Machine-learning estimates, not calculations

β-Ga2O3, In_Ga substitution beside substitutional gallium on the oxygen sublattice by ML-HSE06 -> stabilization energy of the pair in Ga_O(0) + In_Ga(0) → Ga_O–In_Ga(0) 0.21 eV
monoclinic HfO2 (P21/c), Ti on Hf's site next to interstitial H by estimated HSE06 -> energy gain upon Ti_Hf(-2) + H_i(-1) → Ti_Hf–H_i(-3) -0.36 eV
diamond-cubic Ge, In_Ge-Cu_i pair by ML-HSE06 -> energy released by the reaction In_Ge(-1) + Cu_i(+1) → In_Ge–Cu_i(0) 0.37 eV
θ-Al2O3, interstitial F beside an In atom occupying an Al site by ML-HSE06 (remark: shallow levels aren't counted) -> transition level above valence band (+1/0) 0.54 eV
rutile GeO2 (P42/mnm), Si at a site normally held by Ge adjacent to the Al-on-Ge substitution by ML-estimated HSE06 -> binding energy (positive if they attract) (between neutral defects) 0.14 eV
alpha-GaN, nearest-neighbor pair of a Cl_i interstitial and substitutional C on the N sublattice by ML-predicted HSE06 (remark: shallow levels aren't counted) -> thermodynamic +2/+1 level above the valence band 0.1 eV
La2O3 (P-3m1), S in interstitial configuration in the 0 charge state, hexagonal by estimated HSE06 -> rate-limiting migration barrier 0.95 eV
ZrN (Fm-3m), I migration by the vacancy mechanism, rock-salt, on Zr's site, paired with a vacancy of Zr by estimated r2SCAN -> energy barrier for diffusion (excluding formation) 3.69 eV
2H-MoS2 (P63/mmc), complex of Al substituting for Mo and a Ta atom occupying a Mo site by ML-HSE06 -> binding energy evaluated at the valence band's top -0.12 eV
monoclinic ZrO2 (P21/c), Ca_Zr-Ni_Zr complex by estimated HSE06 -> binding energy for all-neutral constituents 0.99 eV
cubic AlAs, Mn_Al-O_As pair by ML-predicted HSE06 (remark: shallow levels aren't counted) -> -1/-2 ionization level above the VBM 1.9 eV
SnO2 (P42/mnm), Pt migration by the interstitial mechanism, rutile, charge +4 by ML-r2SCAN -> diffusion barrier 1.56 eV